# Learned estimates of DFT results (not calculations)

ML-DFT (r2SCAN) run on strontium calcium silicide (Sr₄CaSi₂) in C2/m, No. 12 finished: plasma frequency = 1.33 eV
ML-r2SCAN+rVV10 run on AuCAs in P4₂nm, No. 102 finished: estimated Eg = 0.00 eV
ML-r2SCAN+rVV10 run on amorphous Cr-Si-H (7 at.% Si and 7 at.% H, balance Cr, 2.476 g/cm3) (remark: a learned potential made the glass) finished: E_form = 0.43 eV/atom
ML-DFT (r2SCAN) run on Ba8CuSi16 in Pm finished: plasma frequency = 1.45 eV